Machine-learning estimates, not calculations

monoclinic HfO2, iron on the hafnium site paired with substitutional molybdenum on the hafnium sublattice by ML-predicted HSE06 => binding energy when E_F lies at the conduction band's bottom -0.59 eV
4H-SiC (P63mc), As on Si's site next to interstitial Cu by ML-predicted HSE06 => complex binding energy for total charge 0 0.69 eV